# Values estimated by a neural network

| compound | symmetry | functional | shear modulus [GPa] |
|---|---|---|---|
| CuNi2SeO6 | P1 | ML-r2SCAN+U | 71 |
| AuGa$_{5}$Zn$_{2}$Dy$_{2}$ | Ibam | ML-r²SCAN | 42 |